## Ra3Cr2S6 (space group R-3c, rhombohedral)
ML-r2SCAN results
heat of formation: -1.74 eV atom⁻¹

## Ru2Li3 (space group P4_132, cubic)
ML-r2SCAN+rVV10 results
heat of formation: 0.09 eV atom⁻¹

## Ba2Pt3AgBi4 (space group P-4m2, tetragonal)
ML-r2SCAN+rVV10 results
heat of formation: -0.64 eV atom⁻¹

## Cu2ZnMnIn2O6 (space group Pm, monoclinic)
ML-r2SCAN+U results
heat of formation: -1.55 eV atom⁻¹